Surrogate-model predictions

formula & theory & work of separation [J/m²] \\
\hline
hexagonal ZnS(0001)A [4H polytype]/rhombohedral YI$_3$(0001) interface & ML-estimated r²SCAN+rVV10 & 0.6 \\